- CuAl3As2S2 [P-4m2], Cu vacancy: ML-DFT-HSE06 (remark: further charges may be stable) acceptor ionization energy (0/-) 0.1 eV
- shandite-type Co3InSnS2, point defect N_S: ML-r²SCAN with HSE06 band edges (remark: further charges may be stable) acceptor ionization energy (0/-) 0.3 eV
- SrPb5Cu2S7 [P1, #1], point defect Va_S: ML-r²SCAN+rVV10 with HSE06 band edges (remark: further charges may be stable) acceptor ionization energy (0/-) 1.3 eV
- YAl7N8 [Cm], Li on Al's site: ML-r²SCAN with HSE06 band edges (remark: further charges may be stable) acceptor ionization energy (0/-) 1.2 eV
- MnBe3Se4 [I-42m, #121], point defect Mg_Mn: ML-r²SCAN with HSE06 band edges (remark: further charges may be stable) acceptor ionization energy (0/-) 3.3 eV
- MgCdZn2Te4 [I-42m, #121], point defect Li_Cd: ML-r²SCAN+rVV10 with HSE06 band edges (remark: further charges may be stable) acceptor ionization energy (0/-) 0.1 eV
- BaCuScTe2Se [Cmcm, #63], point defect N_Te: ML-r²SCAN+rVV10 with HSE06 band edges (remark: further charges may be stable) acceptor ionization energy (0/-) 0.0 eV
- Hg2GeTe4 [I-4], Ge vacancy: ML-r²SCAN with HSE06 band edges (remark: further charges may be stable) acceptor ionization energy (0/-) 0.7 eV